Surrogate-model predictions

{"compound": "zinc-blende GaAs", "system": "copper on the gallium site paired with iron in place of one gallium atom", "method": "ML-estimated HSE06", "reaction energy gain for Cu_Ga(0) + Fe_Ga(0) → Cu_Ga–Fe_Ga(0) [eV]": 0.19}
{"compound": "cubic Y2O3", "space_group": "Ia-3", "system": "nearest-neighbour pair of C at an interstitial site and a single Cd atom replacing Y", "method": "ML-HSE06", "E_B (neutral) [eV]": 3.04}
{"compound": "silicon", "system": "Sr_Si-V_Si complex", "method": "ML-HSE06", "remark": "shallow levels aren't counted", "E_C − ε(-1/-2) [eV]": 0.03}
{"compound": "θ-Al2O3", "system": "substitutional Ga on the Al sublattice next to Nb on the Al site", "method": "estimated HSE06", "binding energy (positive if they attract) (between neutral defects) [eV]": 0.07}
{"compound": "rutile TiO2", "system": "Fe_i defect with the Ge_Ti substitutional defect as its nearest neighbour", "method": "surrogate HSE06", "defect-pair binding energy for Ge_Ti(0) + Fe_i(+3) → Ge_Ti–Fe_i(+3) [eV]": 0.17}
{"compound": "zinc-blende ZnTe", "system": "vacancy-assisted Ti on Zn sites (with V_Zn), q = -3", "method": "ML-estimated HSE06", "activation energy for migration [eV]": 1.52}
{"compound": "wurtzite GaN", "system": "1NN complex of a vacant Ga site with Ta occupying one Ga site", "method": "ML-estimated HSE06", "remark": "shallow levels aren't counted", "+1/0 level, VBM-referenced [eV]": 1.01}
{"compound": "cubic CdTe", "system": "substitutional N on the Te sublattice next to a N_i interstitial", "method": "ML-HSE06", "remark": "shallow levels aren't counted", "ε(0/-2) − E_V [eV]": 1.14}
{"compound": "monoclinic HfO2", "system": "substitutional Y on the Hf site immediately neighbouring the Hf vacancy", "method": "estimated HSE06", "remark": "shallow levels aren't counted", "ε(-1/-3) above the valence band maximum [eV]": 2.16}
{"compound": "monoclinic ZrO2", "system": "complex of a Sb atom occupying a Zr site and a Sc atom occupying a Zr site", "method": "ML-predicted HSE06", "binding energy with pair and constituents neutral [eV]": 3.55}
{"compound": "3C-SiC", "space_group": "F-43m", "system": "Be_Si-O_C complex", "method": "estimated HSE06", "remark": "shallow levels aren't counted", "ε(+1/0) above the valence band maximum [eV]": 0.04}
{"compound": "2H-AlN", "system": "scandium substituting for aluminum next to zirconium replacing an aluminum atom", "method": "estimated HSE06", "charge-conserving binding energy for Sc_Al(0) + Zr_Al(-1) → Sc_Al–Zr_Al(-1) [eV]": 0.58}
{"compound": "zinc-blende ZnSe", "system": "Be_Zn-In_Zn complex", "method": "estimated HSE06", "complex binding energy for total charge +1 [eV]": 0.1}
{"compound": "fcc Al", "system": "Br_Al-V_Al pair", "method": "ML-predicted r2SCAN", "migration energy [eV]": 1}
{"compound": "h-BN", "space_group": "P63/mmc", "system": "O at a site normally held by N next to an interstitial K atom", "method": "ML-predicted HSE06", "binding energy (positive if they attract) (O_N(+1) + K_i(+1) → O_N–K_i(+2)) [eV]": -1.56}
{"compound": "InGaZnO4", "space_group": "P2/m", "system": "hafnium in place of one gallium atom next to titanium in place of one indium atom, an ordered alloy", "method": "estimated HSE06", "Fermi-level-dependent binding energy at the conduction band's bottom [eV]": -0.11}
{"compound": "ZnS", "space_group": "F-43m", "system": "Cl interstitial, q = +3, zinc-blende", "method": "ML-estimated r2SCAN", "migration barrier [eV]": 1.19}
{"compound": "Cu2O", "space_group": "Pn-3m", "system": "migration of interstitial Pt, cuprite, charge 0", "method": "ML-predicted r2SCAN", "activation energy for migration [eV]": 0.81}
{"compound": "β-Ga2O3", "system": "S on O's site next to interstitial Cl", "method": "surrogate HSE06", "remark": "shallow levels aren't counted", "transition level above valence band (0/-1) [eV]": 3.6}
{"compound": "low quartz (SiO2)", "system": "Fe replacing a Si atom next to a Cu interstitial", "method": "surrogate HSE06", "binding energy with the Fermi level at mid-gap [eV]": 1.55}
{"compound": "InP", "space_group": "F-43m", "system": "Te migration by the vacancy mechanism, zinc-blende, on P's site, paired with a vacancy of P, charge -2", "method": "ML-predicted HSE06", "migration barrier [eV]": 2.62}
{"compound": "3C-GaP", "system": "Be on the Ga sublattice immediately neighbouring a single Nb atom replacing Ga", "method": "ML-estimated HSE06", "remark": "shallow levels aren't counted", "transition level above valence band (+1/0) [eV]": 0.88}
{"compound": "rhombohedral LaAlO3", "system": "Zr interstitial with charge +2", "method": "ML-HSE06", "migration barrier [eV]": 1.83}
{"compound": "diamond", "system": "Ge on C's site next to a vacancy of C", "method": "estimated HSE06", "remark": "shallow levels aren't counted", "E(0/-1) − E_VBM [eV]": 1.85}